Machine-learning estimates, not calculations

Task: estimate the estimated HSE06 result for S on O's site next to interstitial vanadium (V, which isn't a vacancy) in monoclinic HfO2 (space group P21/c) (remark: shallow levels aren't counted).
Answer: (7+/5+) CTL above the VBM 0.88 eV

Task: estimate the surrogate HSE06 result for an O–Sc defect pair (O_i–Sc_Si) in 4H-SiC (remark: shallow levels aren't counted).
Answer: (+/0) CTL above the VBM 0.54 eV